Estimates from a network trained on simulations for possibly hypothetical materials (not simulated directly).

amorphous 65.1BaO-16.3Ta2O5-18.6SiO2 (mol%) by ML-DFT-r2SCAN (remark: a learned potential made the glass) -> static dielectric constant ε_0 13.5
a-Ti0.57Nb0.43O1.694N0.347 by ML-DFT-r2SCAN (remark: a learned potential made the glass) -> static dielectric constant ε_0 31.6
a-Ge16Se73Te11 by ML-DFT-r2SCAN (remark: a learned potential made the glass) -> static dielectric constant ε_0 10.1
a-Ge29Sb16Te35Se20 by ML-DFT-r2SCAN (remark: a learned potential made the glass) -> static dielectric constant ε_0 30.4
a-Ta35Si42H16B7 (density 2.181 g/cm³) by ML-DFT-r2SCAN (remark: a learned potential made the glass) -> static dielectric constant ε_0 17.1
amorphous S46Zn28Sn17Ti9 oxide by ML-DFT-r2SCAN (remark: a learned potential made the glass) -> static dielectric constant ε_0 9.2
amorphous 46Ta2O5-32K2O-13P2O5-9Na2O (mol%) by ML-DFT-r2SCAN (remark: a learned potential made the glass) -> static dielectric constant ε_0 11.0
amorphous La63Si22Ta15 oxide by ML-DFT-r2SCAN (remark: a learned potential made the glass) -> static dielectric constant ε_0 19.5
amorphous Mg84Cu16 oxynitride with 28% N by ML-DFT-r2SCAN (remark: a learned potential made the glass) -> static dielectric constant ε_0 11.5
amorphous 66.7SiO2-16.7Al2O3-16.7In2O3 (mol%) by ML-DFT-r2SCAN (remark: a learned potential made the glass) -> static dielectric constant ε_0 7.33
amorphous 55La2O3-45P2O5 (mol%) by ML-DFT-r2SCAN (remark: a learned potential made the glass) -> static dielectric constant ε_0 14.4
a-Si66Ti34 (density 2.540 g/cm³) by ML-DFT-r2SCAN (remark: a learned potential made the glass) -> static dielectric constant ε_0 19.6
amorphous Bi60Ba30Hf10 oxide by ML-DFT-r2SCAN (remark: a learned potential made the glass) -> static dielectric constant ε_0 17.8
amorphous 35.3Ta2O5-15Al2O3-25.6TeO2-24.1SiO2 (mol%) by ML-DFT-r2SCAN (remark: a learned potential made the glass) -> static dielectric constant ε_0 12.2
amorphous 20.3Ga2O3-19.6In2O3-32.2GeO2-28SiO2 (mol%) by ML-DFT-r2SCAN (remark: a learned potential made the glass) -> static dielectric constant ε_0 9.8
a-Hf0.67Si0.24Zr0.09O0.918N0.721 by ML-DFT-r2SCAN (remark: a learned potential made the glass) -> static dielectric constant ε_0 19.7
amorphous 79.4Al2O3-7.5Y2O3-13.1HfO2 (mol%) by ML-DFT-r2SCAN (remark: a learned potential made the glass) -> static dielectric constant ε_0 10.1
a-Si0.56Ba0.44O0.863N0.465 by ML-DFT-r2SCAN (remark: a learned potential made the glass) -> static dielectric constant ε_0 11.9
amorphous Ge44S21Nb35 by ML-DFT-r2SCAN (remark: a learned potential made the glass) -> static dielectric constant ε_0 20.2
amorphous Zr56Nb22Hf22 oxide by ML-DFT-r2SCAN (remark: a learned potential made the glass) -> static dielectric constant ε_0 22.8
amorphous 30.3B2O3-48.5TiO2-21.2Al2O3 (mol%) by ML-DFT-r2SCAN (remark: a learned potential made the glass) -> static dielectric constant ε_0 9.8
amorphous Si46Nb32Ca22 oxynitride with 12% N by ML-DFT-r2SCAN (remark: a learned potential made the glass) -> static dielectric constant ε_0 11.2
amorphous 52.3ZnO-16.3In2O3-31.4SnO2 (mol%) by ML-DFT-r2SCAN (remark: a learned potential made the glass) -> static dielectric constant ε_0 15.0
amorphous 54SnO2-35GeO2-11SiO2 (mol%) by ML-DFT-r2SCAN (remark: a learned potential made the glass) -> static dielectric constant ε_0 10.8